Estimates for ideal, clean interfaces

* hexagonal SrAg₅ (0001)/hexagonal hafnium (101̄0) stack: ML-r²SCAN+rVV10 ideal work of separation 2.79 J m⁻²
* Pb(111) on PtSi(111) (MnP structure): ML-r²SCAN+rVV10 (remark: this method has passed no lab check, and failed one on pairs that react) ideal work of separation 1.46 J m⁻²